Estimates for ideal, clean interfaces

ML-estimated r2SCAN+rVV10 gives a film of Nb$_{2}$B$_{3}$(010) on Re(0001) a work of separation W$_{sep}$ of 4.8 J/m2.
ML-estimated r2SCAN+rVV10 gives a film of Pd$_{3}$Sn(111) on GdScO$_{3}$(110) (remark: this method failed a lab check: work of separation) a work of separation W$_{sep}$ of 1.1 J/m2.
ML-estimated r2SCAN+rVV10 gives R-3m PtCoO2(0001) on Fm-3m Rh(110) a work of separation W$_{sep}$ of 5.3 J/m2.
ML-estimated r2SCAN+rVV10 gives a film of ThRh$_{3}$(110) on Li$_{3}$TaO$_{4}$(001) (remark: this method failed a lab check: work of separation) a work of separation W$_{sep}$ of 1.7 J/m2.
ML-estimated r2SCAN+rVV10 predicts that P63/mmc Ru(10-10) on Pm-3m TbHg(100) has a work of separation W$_{sep}$ of 4.1 J/m2.
ML-estimated r2SCAN+rVV10 gives a film of Be(10-11) on CoPt(100) a work of separation W$_{sep}$ of 4.5 J/m2.
ML-estimated r2SCAN+rVV10 gives a film of ScPd$_{3}$(100) on LaSn$_{3}$(110) a work of separation W$_{sep}$ of 2.7 J/m2.
ML-estimated r2SCAN+rVV10 predicts that a film of CoSn(0001) on Ge(111) (remark: this method failed a lab check: work of separation) has a work of separation W$_{sep}$ of 2.6 J/m2.
ML-estimated r2SCAN+rVV10 predicts that I41/amd WB(001) on Cmcm ZrSi2(021) has a work of separation W$_{sep}$ of 3 J/m2.
ML-estimated r2SCAN+rVV10 predicts that a film of Sb(01-15) on GaSb(110) (remark: this method failed a lab check: work of separation) has a work of separation W$_{sep}$ of 0.5 J/m2.
ML-estimated r2SCAN+rVV10 predicts that a film of CuScS$_{2}$(11-20) on Ba$_{3}$P$_{4}$(110) has a work of separation W$_{sep}$ of 1 J/m2.
ML-estimated r2SCAN+rVV10 gives a film of Ta(110) on perovskite CaSnO$_{3}$(010) (remark: this method failed a lab check: work of separation) a work of separation W$_{sep}$ of 4 J/m2.
ML-estimated r2SCAN+rVV10 gives a film of HfGe$_{2}$(001) on RbLuS$_{2}$(10-11) (remark: this method failed a lab check: work of separation) a work of separation W$_{sep}$ of 1.1 J/m2.
ML-estimated r2SCAN+rVV10 gives P6/mmm AlB2(10-11) on I4/mmm Sr2TiO4(001) (remark: this method failed a lab check: work of separation) a work of separation W$_{sep}$ of 1.1 J/m2.
ML-estimated r2SCAN+rVV10 gives a film of HfMo$_{2}$(110) on YGe$_{3}$(010) a work of separation W$_{sep}$ of 4.3 J/m2.
ML-estimated r2SCAN+rVV10 predicts that a film of Pd$_{2}$Si(10-10) on CaO(100) (remark: this method failed a lab check: work of separation) has a work of separation W$_{sep}$ of 1.2 J/m2.